Estimates for ideal, clean interfaces

Q: What does surrogate r2SCAN+rVV10 give for L21 Co2MnAl(110)/cubic ZnAl2O4(110) (remark: this method failed a lab check: work of separation)?
A: The work of separation is 1.7 J m-2.

Task: estimate the surrogate r2SCAN+rVV10 result for 6H SiC(0001)A/cubic SrSe(100).
Answer: work of separation 0.89 J m-2

Task: estimate the surrogate r2SCAN+rVV10 result for cubic TiNiSn(100)/cubic ZnGa2O4(100).
Answer: work of separation 2.83 J m-2

Task: estimate the surrogate r2SCAN+rVV10 result for rhombohedral Ba3Nb2O8(01-12)/orthorhombic LaScO3(001).
Answer: work of separation 1.34 J m-2

Task: estimate the surrogate r2SCAN+rVV10 result for I4/mmm TaNi2(110) on Pmmn Cu3Al(100).
Answer: work of separation 4.08 J m-2

Q: What does surrogate r2SCAN+rVV10 give for I-43m Ca4Al6O13(100) on Fm-3m CaS(100)?
A: The work of separation is 0.84 J m-2.

Q: What does surrogate r2SCAN+rVV10 give for tetragonal VNi3(001)/tetragonal W2B(001)?
A: The work of separation is 6.49 J m-2.

Q: What does surrogate r2SCAN+rVV10 give for CsCl-type NdHg(110)/cubic Cu3TaSe4(110) (remark: this method failed a lab check: work of separation)?
A: The work of separation is 1.43 J m-2.

Task: estimate the surrogate r2SCAN+rVV10 result for cubic Cu3Au(100)/tetragonal ZrSiS(001).
Answer: work of separation 1.54 J m-2

Task: estimate the surrogate r2SCAN+rVV10 result for cubic LaRu2(100)/orthorhombic SrRuO3(010).
Answer: work of separation 4.11 J m-2

Task: estimate the surrogate r2SCAN+rVV10 result for tetragonal BaNb4O6(001)/α-Pt2Si(112).
Answer: work of separation 1.52 J m-2

Task: estimate the surrogate r2SCAN+rVV10 result for monoclinic Nb6C5(021)/cubic TiC(100).
Answer: work of separation 2.56 J m-2

Q: What does surrogate r2SCAN+rVV10 give for fcc Au(111)/monoclinic BiVO4(110) (remark: this method failed a lab check: work of separation)?
A: The work of separation is 0.59 J m-2.

Q: What does surrogate r2SCAN+rVV10 give for tetragonal Ti2N(110)/orthorhombic MgTi2O5(001) (remark: this method failed a lab check: work of separation)?
A: The work of separation is 2.74 J m-2.

Q: What does surrogate r2SCAN+rVV10 give for cubic YbHg(100)/perovskite GdGaO3(100) (remark: this method failed a lab check: work of separation)?
A: The work of separation is 1.63 J m-2.

Q: What does surrogate r2SCAN+rVV10 give for tetragonal HfH2(101)/cubic HfW2(100)?
A: The work of separation is 3.25 J m-2.

Q: What does surrogate r2SCAN+rVV10 give for the Mg(0001)/VSi2(0001) (C40 type) interface (remark: this method has passed no lab check, and failed one on pairs that react)?
A: The work of separation is 1.95 J m-2.

Q: What does surrogate r2SCAN+rVV10 give for hcp Lu(10-10)/tetragonal Sn(101)?
A: The work of separation is 2.71 J m-2.

Q: What does surrogate r2SCAN+rVV10 give for orthorhombic BaNb2O6(010)/cubic Cu3VS4(110)?
A: The work of separation is 0.66 J m-2.

Task: estimate the surrogate r2SCAN+rVV10 result for tetragonal TiAlN2(001) [rock salt (100)]/orthorhombic PbZrO3(001) (remark: this method failed a lab check: work of separation).
Answer: work of separation 3.1 J m-2

Q: What does surrogate r2SCAN+rVV10 give for orthorhombic Ti9Se2(010)/cubic antiperovskite Ca3PN(100) (remark: this method failed a lab check: work of separation)?
A: The work of separation is 1.84 J m-2.

Task: estimate the surrogate r2SCAN+rVV10 result for tetragonal Nb5Te4(110)/orthorhombic Nb5B6(010).
Answer: work of separation 2.29 J m-2

Task: estimate the surrogate r2SCAN+rVV10 result for cubic ZrN(100)/aragonite-type LaBO3(101) (remark: this method failed a lab check: work of separation).
Answer: work of separation 1.18 J m-2

Q: What does surrogate r2SCAN+rVV10 give for the CuZn(110)/HfGeO4(112) (scheelite type) interface (remark: this method failed a lab check: a work of adhesion's change between two substrates)?
A: The work of separation is 1.54 J m-2.

Q: What does surrogate r2SCAN+rVV10 give for cubic KCl(100)/tetragonal BaO2(001)?
A: The work of separation is 0.29 J m-2.

Q: What does surrogate r2SCAN+rVV10 give for rhombohedral SrCN2(01-12)/cubic RbHgF3(110)?
A: The work of separation is 0.93 J m-2.

Q: What does surrogate r2SCAN+rVV10 give for bcc Ta(110)/cubic K2Pt(111) (remark: this method failed a lab check: work of separation)?
A: The work of separation is 2.01 J m-2.

Task: estimate the surrogate r2SCAN+rVV10 result for Fm-3m GdSb(100) on Pnnm PtGe2(101).
Answer: work of separation 1.75 J m-2

Q: What does surrogate r2SCAN+rVV10 give for P-62m TaN(10-10) on I4/mcm Cr5B3(101)?
A: The work of separation is 4.88 J m-2.

Q: What does surrogate r2SCAN+rVV10 give for triclinic HfZrO4(001) [baddeleyite (001)]/spinel ZnAl2S4(100)?
A: The work of separation is 1.34 J m-2.

Q: What does surrogate r2SCAN+rVV10 give for orthorhombic Cu3Sn(100)/hexagonal Ru(10-11)?
A: The work of separation is 4.1 J m-2.

Task: estimate the surrogate r2SCAN+rVV10 result for Im-3m Ta(111) on R-3m RbTbS2(10-14) (remark: this method failed a lab check: work of separation).
Answer: work of separation 1.77 J m-2